These calculated values have been blurred a little, so none is exact

- o-hafnium oxide (space group Pca2<sub>1</sub>), N at the O position neighboring Sr at the Hf position: approximate HSE06 binding energy (positive if they attract) (between neutral defects) 2.34 eV